Predictions of a model fitted to DFT for possibly hypothetical materials

| Crystal | Functional | Remark | Result |
|---|---|---|---|
| amorphous As38Ga9Te53 | ML-r²SCAN+D3 | a learned potential made the glass | estimated band gap (tail states excluded) 1.03 eV |
| a-Si0.62Sc0.19Ti0.19O1.16N0.497 | ML-r2SCAN | a learned potential made the glass | estimated gap with tail states 2.20 eV |
| a-Ge54Te46 | ML-HSE06 | a learned potential made the glass | estimated band gap (tail states excluded) 1.24 eV |
| amorphous Ge28As9Se63 | ML-HSE06 | a learned potential made the glass | estimated band gap (tail states excluded) 2.20 eV |